Properties predicted by machine learning (not first-principles results).

Q: What does ML-DFT-r2SCAN give for Ga4Cu3 (space group P-1)?
A: The spin polarisation of the current is 23 %.